At the ML-r²SCAN+rVV10 with HSE06 band edges level, the orthorhombic Na2S5(110)/tetragonal CuInS2(103) heterojunction shows a valence offset (film less substrate) of -0.68 eV.
At the ML-r²SCAN level, CoSn on amorphous ZrO2 (remark: a learned potential made the glass) shows a unrelaxed work of separation of 0.40 J/m².